| crystal | functional | remark | result |
|---|---|---|---|
| Si0.62La0.3Al0.08O1.061N0.499 glass | an ML model of a learned potential | - | density 4.03 g/cm³ |
| (SnO2)0.788(Ga2O3)0.109(In2O3)0.103 glass | ML-r2SCAN+rVV10 | a learned potential made the glass | Young's modulus of elasticity 126 GPa |
| AlAsSb (Sb content 75%)–InAlAs (In content 75%) heterointerface, (001) orientation, at the in-plane lattice constant of GaSb | ML-HSE06 + spin-orbit coupling | this method failed a lab check | valence band lineup (AlAs0.25Sb0.75 measured from In0.75Al0.25As) 0.16 eV |
| SiGe (Ge content 18.75%)–SiGe (Ge content 28.125%) heterointerface, (001) orientation, at the in-plane lattice constant of Si | ML-HSE06 + spin-orbit coupling | this method failed a lab check | conduction band lineup (Si0.71875Ge0.28125 measured from Si0.8125Ge0.1875) 0.03 eV |